# Estimates from a network trained on simulations

Formula; Symmetry; System; Method; Result
Ca2 Ga6 Mg1 N12 Sr6; Cm; T/K = 300; ML-r²SCAN; tunnelling percent of conductivity 11.4
Al3 Ga2 Se15 Y5; R-3m; -; ML-r2SCAN+rVV10; hole mass (in the ab plane) 1.12 m_e